Calculated results with some random noise added

Task: estimate the approximate r2SCAN meta-GGA result for Na diffusing interstitially in polar orthorhombic hafnium dioxide (q = +1) (remark: 2 of the search's elastic bands or relaxations gave no result, which could hide a lower path).
Answer: migration barrier (along [0 0 1]) 1.9 eV

Q: What does approximate HSE06 hybrid DFT give for B on Si's site next to S on C's site in 4H-SiC in P63mc?
A: The transition level below conduction band (+1/0) is 0.3 eV.

Q: What does approximate HSE06 hybrid DFT give for Ge diffusing interstitially in zinc blende boron nitride (q = +2)?
A: The migration barrier (in all three dimensions) is 4.82 eV.

Q: What does approximate HSE06 hybrid DFT give for the Mg_Hf–N_O center in HZO (HfZrO4) in Pc, no. 7 (an ordered alloy)?
A: The binding energy (positive if they attract) (Mg_Hf(-2) + N_O(+1) → Mg_Hf–N_O(-1)) is 0.48 eV.

Task: estimate the approximate HSE06 hybrid DFT result for C on S's site next to Se on S's site in 2H-MoS2 in P63/mmc.
Answer: binding energy (positive if they attract) (between neutral defects) -0.02 eV

Task: estimate the approximate HSE06 hybrid DFT result for the S_Si–Se_Si center in diamond cubic silicon in Fd-3m, no. 227.
Answer: binding energy (positive if they attract) (between neutral defects) 2.19 eV

Task: estimate the approximate HSE06 hybrid DFT result for the As_Si–Ga_Si center in α-quartz silicon dioxide in P3_221, no. 154.
Answer: binding energy (positive if they attract) (As_Si(+1) + Ga_Si(0) → As_Si–Ga_Si(+1)) 0.47 eV

Task: estimate the approximate HSE06 hybrid DFT result for the Ca_Zr–Sc_Zr center in m-zirconium oxide (remark: the host may rearrange around Ca_Zr–Sc_Zr(0); the host may rearrange around Ca_Zr(0); the host may rearrange around Sc_Zr(+1)).
Answer: binding energy (positive if they attract) (Fermi level at the host's own trapped hole's level) 0.71 eV

Q: What does approximate HSE06 hybrid DFT give for the C_O–S_O center in beta-gallia in C2/m, no. 12 (remark: C_O–S_O(+6) may not be converged; C_O–S_O(+4) may not be converged; the host may rearrange around C_O–S_O(+4); the host may rearrange around C_O–S_O(+6))?
A: The transition level above valence band (+6/+4) is 1.52 eV.

Q: What does approximate HSE06 hybrid DFT give for Ru diffusing interstitially in bixbyite indium sesquioxide (q = +4, unpaired electrons: 2) (remark: The lowest form's or the saddle's largest moves, in the smaller cell and then in HSE06, add up to over 0.8 Å, so HSE06's value is less sure)?
A: The migration barrier (in all three dimensions) is 1.53 eV.

Q: What does approximate HSE06 hybrid DFT give for Ti diffusing interstitially in zinc blende ZnSe (q = +1, unpaired electrons: 3) (remark: The search reached its limit of time before it had tried every likely hop, so a lower path is likelier than usual; If the spin changes on the way, to 1 unpaired electrons, the barrier in r2SCAN could be as low as 1.28 eV)?
A: The migration barrier (in all three dimensions) is 1.69 eV.

Q: What does approximate HSE06 hybrid DFT give for the F_O–V_Y center in cubic yttrium(III) oxide in Ia-3, no. 206?
A: The binding energy (positive if they attract) (F_O(+1) + v_Y(-3) → F_O–v_Y(-2)) is 1.35 eV.